Machine-learning estimates, not calculations

surrogate r²SCAN+rVV10 predicts that the orthorhombic Mo$_{2}$C (101)/orthorhombic WTe$_{2}$ (001) interface has a work of separation of 1.7 J/m².

surrogate r²SCAN+rVV10 gives the hexagonal LaCu$_{2}$ (0001)/cubic NbN (100) interface a work of separation of 2 J/m².

surrogate r²SCAN+rVV10 gives the cubic LaSe (100)/anti-K2NiF4-type Ca$_{4}$Bi$_{2}$O (001) interface (remark: this method failed a lab check: work of separation) a work of separation of 0.6 J/m².

surrogate r²SCAN+rVV10 gives I4/mcm CuAl2(101) on Pnma NdRhO3(001) (remark: this method failed a lab check: work of separation) a work of separation of 3.3 J/m².

surrogate r²SCAN+rVV10 gives the face-centered cubic Ag (111)/cubic NiAl (111) interface a work of separation of 2.4 J/m².

surrogate r²SCAN+rVV10 gives P63/mmc Mg(10-11) on P-3m1 HfS2(0001) (remark: this method failed a lab check: work of separation) a work of separation of 0.8 J/m².

surrogate r²SCAN+rVV10 gives the ferroelectric orthorhombic HfO$_{2}$ (110)/rhombohedral SrZrN$_{2}$ (10-14) interface a work of separation of 2 J/m².

surrogate r²SCAN+rVV10 predicts that Li (110)/TiSi$_{2}$ (010) (C49 structure) (remark: this method has passed no lab check, and failed one on pairs that react) has a work of separation of 1.9 J/m².